Estimated by a model fitted to DFT

surrogate HSE06 run on wurtzite AlN, interstitial Cl in the first coordination shell of Mg on the Al sublattice (remark: shallow levels aren't counted) finished: transition level above valence band (+1/0) = 0.33 eV
surrogate HSE06 run on monoclinic HfO2, nearest-neighbour pair of one C atom in place of a host Hf atom and the F-on-O substitution finished: binding energy (positive if they attract) (Fermi level at the conduction band's bottom) = 2.39 eV
estimated HSE06 run on 4H-SiC, As on C's site next to interstitial Fe (remark: shallow levels aren't counted) finished: transition level above valence band (+2/+1) = 1.53 eV
ML-predicted HSE06 run on α-Al2O3, complex of a single Ge atom replacing Al and the Sn-on-Al substitution at nearest-neighbour separation (remark: shallow levels aren't counted) finished: transition level above valence band (0/-2) = 6.16 eV